{"compound": "Cu4MgLa3", "space_group": "P4/mmm", "method": "ML-r2SCAN", "modulus of elasticity in shear [GPa]": 19.3}
{"compound": "TlLa4AlTiTa4O20", "space_group": "P21", "method": "ML-r2SCAN", "electronic dielectric constant": 4.66}
{"compound": "ZnCaSrP2", "space_group": "Cmc21", "system": "Li substitutional on Sr", "method": "ML-r2SCAN with HSE06 band edges", "remark": "further charges may be stable", "(0/+) defect level above the top of the valence band [eV]": 0.01}
{"compound": "MoS2 monolayer/Cu3Au(111) interface", "method": "ML-r2SCAN+rVV10", "work of separation without relaxation [J/m²]": 0.84}
{"compound": "BiBa4PO", "space_group": "I4mm", "method": "ML-r2SCAN and r2SCAN+rVV10", "ε_s": 29.8}
{"compound": "Cu2PrGe2", "space_group": "I4/mmm", "system": "(103)-oriented surface", "method": "ML-r2SCAN", "vacuum work function [eV]": 3.95}
{"compound": "Al4Au8Pr", "space_group": "I4/mmm", "system": "(100)-oriented surface", "method": "ML-RPBE", "ΔE_CO* (RPBE) [eV]": -0.47}
{"compound": "body-centered cubic Ra(110)/γ-Sr2GeSe4(100)", "method": "ML-r2SCAN+rVV10 with HSE06 band edges", "remark": "this method failed a lab check", "Schottky barrier height for electrons [eV]": 0.35}
{"compound": "AlFeO3", "space_group": "C2/m", "system": "(20-1)-oriented surface", "method": "ML-RPBE", "ΔE_CO* (RPBE) [eV]": -0.18}
{"compound": "ZrPd3 on AlN(0001)", "method": "ML-r2SCAN", "interfacial energy per unit area (γ_int) [J/m²]": 2.07}
{"compound": "cubic ScS(100)/tetragonal InPS4(100)", "method": "ML-r2SCAN+rVV10", "remark": "this method failed a lab check", "work per unit area to separate the interface into two free surfaces [J/m²]": 0.79}
{"compound": "Ge27Sb6S67 glass", "method": "an ML model of a learned potential", "ρ [g/cm3]": 2.63}